| compound | space group | functional | smallest eigenvalue of the unscreened plasma frequency tensor [eV] |
|---|---|---|---|
| Sr2Ni3As | Pnnm | ML-DFT (r2SCAN) | 1.2 |
| InGa3Ni20Rh8 | Cm | ML-DFT (r2SCAN) | 3.2 |
| Y2RuIrB2N2 | P-4m2 | ML-DFT (r2SCAN) | 2.6 |
| hexagonal CeIr<sub>5</sub> | No. 191 | ML-DFT (r2SCAN) | 4.3 |
| hexagonal SmNiS | No. 194 | ML-DFT (r2SCAN) | 2.5 |
| orthorhombic LaPd<sub>2</sub>Te<sub>2</sub> | No. 62 | ML-DFT (r2SCAN) | 1.2 |
| trigonal ordered Ba<sub>7</sub>In<sub>0.5</sub>Ga<sub>3.5</sub>Ge<sub>4</sub>Au | No. 157 | ML-DFT (r2SCAN) | 0.6 |
| orthorhombic Ti<sub>6</sub>TaIr<sub>5</sub> | No. 65 | ML-DFT (r2SCAN) | 3.2 |
| orthorhombic BCuRh | No. 44 | ML-DFT (r2SCAN) | 3.5 |
| orthorhombic CaScSiAg<sub>2</sub>PPt<sub>2</sub> | No. 36 | ML-DFT (r2SCAN) | 2.2 |
| tetragonal TiNi<sub>5</sub>Ge | No. 123 | ML-DFT (r2SCAN) | 2.4 |
| CaIn2Ag4Pt4Au5 | P-42m | ML-DFT (r2SCAN) | 4.7 |
| hexagonal ScTi<sub>4</sub>S<sub>8</sub> | No. 194 | ML-DFT (r2SCAN) | 1.1 |
| orthorhombic Sc<sub>5</sub>WGa<sub>6</sub> | No. 71 | ML-DFT (r2SCAN) | 2.5 |
| monoclinic Al<sub>5</sub>CuNi<sub>3</sub>Ge<sub>3</sub>Te<sub>2</sub>Pd<sub>18</sub> | No. 6 | ML-DFT (r2SCAN) | 2.1 |
| BiAs3 | Pmm2 | ML-r2SCAN+rVV10 | 1.4 |
| rhombohedral Zr<sub>2</sub>PTe<sub>2</sub> | No. 166 | ML-r2SCAN+rVV10 | 1.6 |
| Ta7Nb5 | Cmmm | ML-DFT (r2SCAN) | 7.1 |
| rhombohedral YRh<sub>4</sub>Si<sub>2</sub> | No. 166 | ML-DFT (r2SCAN) | 3.7 |
| tetragonal Zr<sub>3</sub>MnNb<sub>6</sub>Pd<sub>3</sub>Se<sub>24</sub> | No. 85 | ML-r2SCAN+rVV10 | 0.7 |
| hexagonal Zr<sub>6</sub>VAl<sub>2</sub> | No. 189 | ML-DFT (r2SCAN) | 1.9 |
| orthorhombic MgFe<sub>5</sub> | No. 65 | ML-DFT (r2SCAN) | 5.3 |
| orthorhombic V<sub>5</sub>WRe<sub>6</sub> | No. 71 | ML-DFT (r2SCAN) | 5.4 |
| tetragonal Ba<sub>2</sub>NiPt<sub>3</sub>Ga<sub>4</sub> | No. 115 | ML-DFT (r2SCAN) | 2.7 |
| orthorhombic ordered Ba<sub>2</sub>Sn<sub>0.5</sub>Ge<sub>0.5</sub>Bi<sub>3</sub> | No. 25 | ML-DFT (r2SCAN) | 1.7 |
| tetragonal Y<sub>8</sub>Sn<sub>5</sub>Bi | No. 82 | ML-DFT (r2SCAN) | 1.3 |
| tetragonal Sc<sub>3</sub>Cu<sub>4</sub>Ga<sub>2</sub> | No. 107 | ML-DFT (r2SCAN) | 2.5 |
| tetragonal SrSAlSi<sub>2</sub> | No. 119 | ML-DFT (r2SCAN) | 2.3 |
| Au2RuO5 | Pbam | ML-DFT (r2SCAN) | 1.0 |
| tetragonal La<sub>2</sub>Mn<sub>3</sub>CuRh<sub>4</sub> | No. 115 | ML-DFT (r2SCAN) | 2.1 |
| Zr2La2Rh | P4/mmm | ML-DFT (r2SCAN) | 2.9 |
| tetragonal BiZrTi<sub>2</sub>O<sub>8</sub> | No. 119 | ML-DFT (r2SCAN) | 0.5 |